CuZn2GaS4 (I-42m), interstitial H, in the growth that favours it most by ML-r²SCAN with HSE06 band edges (remark: further charges may be stable) → formation energy with Fermi level in mid gap 2.0 eV
orthorhombic BaSnSr (Pnma), La-on-Sr substitution, in the growth environment that most promotes this defect by ML-r²SCAN with HSE06 band edges (remark: further charges may be stable) → formation energy with Fermi level in mid gap -0.1 eV